Calculated results with some random noise added

GaN, H on interstitial sites [+1], wurtzite by approximate r2SCAN → long-range migration barrier (within the (0 0 1) plane) 1 eV
monoclinic HfO2 [P21/c], nearest-neighbor pair of N substituting for O and C in place of one O atom by approximate HSE06 (remark: the host may rearrange around C_O–N_O(+5); a level of C_O–N_O may be missing) → thermodynamic charge transition level (+5/+3) from the valence band 1.85 eV
Al2O3 [R-3c], C_O + V_O complex carrying total charge -2, corundum by approximate r2SCAN (remark: At the highest saddle the closed shell isn't the lowest electronic state) → migration enthalpy (in all three dimensions) 5.25 eV
Hf0.5Zr0.5O2 in hafnia's polar orthorhombic form, with Hf and Zr in alternate (001) planes, complex of a La_Zr substitution and Sc on the Hf site by approximate HSE06 → neutral binding energy 1.21 eV
Si-I, complex of one P atom in place of a host Si atom and one C atom in an interstitial position at nearest-neighbour separation by approximate HSE06 → binding energy (positive if they attract) (P_Si(+1) + C_i(0) → P_Si–C_i(+1)) 0.39 eV
ZnTe, interstitial Be atom in the +2 charge state, zinc-blende by approximate HSE06 → hopping barrier for long-range diffusion (in all three dimensions) 0.94 eV
4H-SiC, vacancy of Si next to interstitial O by approximate HSE06 (remark: v_Si–O_i(0) can rearrange into a lower defect; v_Si–O_i can rearrange into a lower defect) → transition level above valence band (0/-1) 2.37 eV
InGaZnO4 [P2/m], complex of one Sn atom in place of a host In atom and the V_Ga defect at nearest-neighbour separation, an ordered alloy by approximate HSE06 (remark: Sn_In–v_Ga(+3) can rearrange into a lower defect; the host may rearrange around Sn_In–v_Ga(+3); Sn_In–v_Ga(+2) can rearrange into a lower defect; the host may rearrange around Sn_In–v_Ga(+2)) → E(+3/+2) − E_VBM -0.11 eV
Mo [Im-3m], Al migration by the vacancy mechanism, bcc, on Mo's site, paired with a vacancy of Mo by approximate r2SCAN → long-range migration barrier (in all three dimensions) 1.87 eV
β-Si3N4, complex of a C_N substitution and the N vacancy by approximate HSE06 → binding energy with the Fermi level at the conduction band's bottom -1.15 eV
WS2, mobile interstitial Ge in the 0 charge state, bulk 2H by approximate r2SCAN (remark: r2SCAN's barrier changed by -0.12 eV from the smaller supercell to the larger, so it may not be converged in the cell's size) → long-range migration barrier (within the (0 0 1) plane) 1.01 eV
bixbyite Y2O3, Ge at an Y site paired with Hf replacing an Y atom by approximate HSE06 → equilibrium binding energy at the host's own trapped hole's level -0.01 eV
wurtzite BeO, boron replacing a beryllium atom by approximate HSE06 → ε(+1/-1) above the valence band maximum 7.42 eV
La2O3 [P-3m1], migration of interstitial ruthenium, hexagonal, charge +1, unpaired electrons: 1 by approximate r2SCAN → activation energy for migration (within the (0 0 1) plane) 2.36 eV
wurtzite AlN, substitutional Li on the Al sublattice beside a Ga atom occupying an Al site by approximate HSE06 → stabilization energy of the pair in Ga_Al(0) + Li_Al(0) → Ga_Al–Li_Al(0) 0.36 eV
ZnO [P63mc], C interstitial in the +2 charge state, wurtzite by approximate r2SCAN → migration enthalpy (within the (0 0 1) plane) 0.77 eV
rhombohedral LaAlO3, Si at a site normally held by Al immediately neighbouring the Mg_Al substitutional defect by approximate HSE06 → binding energy of the neutral pair 5.65 eV
rock-salt MgO, lithium substituting for magnesium next to sodium replacing a magnesium atom by approximate HSE06 → fixed-charge binding energy (q = 0) 0.45 eV
cuprite Cu2O, Co_int^0, unpaired electrons: 3 by approximate HSE06 (remark: The search reached its limit of time before it had tried every likely hop, so a lower path is likelier than usual; Not every hop of the path was converged in the final supercell) → kinetic barrier to long-range diffusion (in all three dimensions) 0.87 eV
cubic GaAs, Cu_Ga-Mg_Ga complex by approximate HSE06 → pair binding energy at total charge -2 -0.42 eV
monoclinic ZrO2 [P21/c], substitutional Si on the Zr sublattice next to a Ti_Zr substitution by approximate HSE06 (remark: the host may rearrange around Si_Zr–Ti_Zr(+2); the host may rearrange around Si_Zr–Ti_Zr(+3)) → position of the +3/+2 level above the VBM 0.16 eV
h-BN [P63/mmc], C occupying one N site directly beside one Be atom in place of a host B atom by approximate HSE06 → stabilization energy of the pair in Be_B(0) + C_N(+1) → Be_B–C_N(+1) 0.45 eV
cubic diamond (C), aluminum replacing a carbon atom next to a carbon atom at an interstitial site by approximate HSE06 → binding energy (positive if they attract) (Al_C(-1) + C_i(0) → Al_C–C_i(-1)) 1.32 eV
SnO2 [P42/mnm], La_Sn-V_Sn pair carrying total charge -5, rutile by approximate r2SCAN (remark: The guest and the vacancy have formal charges of one sign, so they may repel, and be kept together only by the definition) → migration barrier (along [0 0 1]) 3.03 eV
rutile (TiO2), substitutional aluminum on the titanium sublattice paired with a magnesium atom occupying a titanium site by approximate HSE06 (remark: sensitive to the host's soft mode; the host may rearrange around Al_Ti–Mg_Ti(+1)) → pair binding energy at total charge +1 1.22 eV
zinc-blende SiGe, P at a site normally held by Ge next to the P-on-Ge substitution, an ordered alloy by approximate HSE06 (remark: P_Ge–P_Ge can rearrange into a lower defect) → charge-conserving binding energy for P_Ge(+1) + P_Ge(+1) → P_Ge–P_Ge(+2) -0.35 eV
bixbyite Sc2O3, Mg_Sc-Zr_Sc complex by approximate HSE06 → transition level for +1/0 relative to the VBM 0.69 eV
zinc-blende CdTe [F-43m], Na_Cd-V_Te pair by approximate HSE06 → binding energy with pair and constituents neutral 2.03 eV
LiTaO3, Sb atom at an interstitial site carrying total charge +5, rhombohedral by approximate HSE06 → long-range migration barrier (within the (0 0 1) plane) 3.97 eV
TaC, Zr on the Ta site paired with a Ta vacancy, rock-salt by approximate r2SCAN → energy barrier for diffusion (excluding formation) (in all three dimensions) 5.77 eV
litharge-type SnO, In on Sn's site next to N on O's site by approximate HSE06 → transition level above valence band (0/-1) 0.68 eV
β-Ga2O3, Hf-on-Ga substitution directly beside Li at a site normally held by Ga by approximate HSE06 → E_B (neutral) 3.72 eV